SiAlBON glass (21.3 at.% Si, 12.5 at.% Al, 7.9 at.% B, 27.9 at.% O and 30.3 at.% N) / ML-r2SCAN+rVV10 (remark: a learned potential made the glass) / Young's modulus 159 GPa